1. Sn2VF6 (C2/m): ML-r²SCAN+U and HSE06 birefringence 0.084
2. monoclinic TiFr2SbAsO6 (P2_1): ML-r²SCAN shifted to the HSE06 gap η_max of an ideal 0.5 μm thick solar cell (direct transitions only) 0.0 %
3. orthorhombic BBe2F11 (Ibam): ML-r²SCAN phonon free energy at 298 K 42 meV per atom
4. CaSrPdSi (R3m): ML-r²SCAN+rVV10 absorptive part of the interband relative permittivity at 5 eV 3.67
5. tetragonal Al2Ni3V (P4/mmm): ML-r²SCAN absorptive part of the interband relative permittivity at 0.75 eV 42.4
6. Ge2SiF8 (C2/m): ML-r²SCAN+rVV10 shifted to the HSE06 gap direct absorption onset at α = 1 μm⁻¹ 6.37 eV
7. trigonal Ni4PdY (P-31m): ML-r²SCAN absorptive part of the interband relative permittivity at 3 eV 11.7
8. orthorhombic AgYSe2 (Pmn2_1): ML-r²SCAN+rVV10 and r²SCAN effective e33 along the optimum direction 0.30 C/m2
9. ZnMn3Cr8S16 (R3m), Nb on Mn's site: ML-DD-RSH-CAM (remark: further charges may be stable) Ec − ε(0/+1) 0.83 eV
10. Sr2CaAl2P4 (C2/m): ML-r²SCAN shifted to the HSE06 gap α_direct at λ = 589 nm 3.4 per μm
11. monoclinic Co2Si3O8 (C2/m): ML-r²SCAN+U VB1–VB2 splitting in the spin channel of the VBM 0.036 eV
12. tetragonal GaZnSbS4 (I-4): ML-r²SCAN+SOC valence-band spin-splitting strength αv 0.0884 eV Å
13. MgTi2O4 (Imm2): ML-r²SCAN+U θD (from mean phonon frequency) 727 K
14. orthorhombic Ru2Pd2ZrMg2La (Cmm2): ML-r²SCAN electronic density of states at the Fermi level N(EF) 0.408 per eV per atom
15. SbTe2S6 (C2/m): ML-r²SCAN+rVV10 transverse acoustic velocity 1.80 km/s
16. orthorhombic In7Mg5Ca5Ba6 (Pmma): ML-r²SCAN Pugh's ductility index (B/G) 1.55